Rough figures, taken from calculations and perturbed at random.

The entry for a Mg dopant on a Zn site next to a N dopant on an O site in wurtzite zinc oxide records the approximate DFT-r2SCAN E_rel (lowest found at r = 3.79 Å, q = -1, zero at the nearest pair) as -0.25 eV.
We report the approximate DFT-r2SCAN E_rel (lowest found at r = 4.92 Å, q = -4, zero at the nearest pair) for a Ba dopant on a Hf site next to a C dopant on an O site in monoclinic hafnia (P2_1/c) as -1.1 eV.
Checked the approximate DFT-r2SCAN E_rel (lowest found at r = 4.87 Å, q = 0, zero at the nearest pair) for a Mg dopant on a Hf site next to a vacant O site in monoclinic hafnia and got 0.9 eV.
For an Al dopant on a Zr site next to a C dopant on an O site in HfZrO4 (HZO) (Pc, ordered alloy structure), the E_rel (lowest found at r = 4.21 Å, q = -3, zero at the nearest pair) expected from approximate DFT-r2SCAN is -0.29 eV.
For B on a lattice site next to Ga on a lattice site in c-silicon, approximate DFT-r2SCAN gives the E_rel (lowest found at r = 3.85 Å, q = -2, zero at the nearest pair) as about -0.03 eV.
Approximate DFT-r2SCAN puts the E_rel (lowest found at r = 3.85 Å, q = -1, zero at the nearest pair) for a La dopant on an Al site next to a Zn dopant on an Al site in alpha-aluminum oxide at about -0.14 eV.
Approximate DFT-r2SCAN puts the E_rel (lowest found at r = 3.92 Å, q = +3, zero at the nearest pair) for a Nb dopant on a Hf site next to a vacant O site in baddeleyite-type hafnia at 0.2 eV.
Going by approximate DFT-r2SCAN, the E_rel (lowest found at r = 3.62 Å, q = 0, zero at the nearest pair) for Al on Si's site next to F on O's site in alpha-quartz SiO2 (P3221) should be about 1.45 eV.
We consider a La dopant on a Zr site next to a vacant O site in monoclinic zirconium dioxide, for which the approximate DFT-r2SCAN E_rel (lowest found at r = 4.81 Å, q = +1, zero at the nearest pair) is about 0.7 eV.
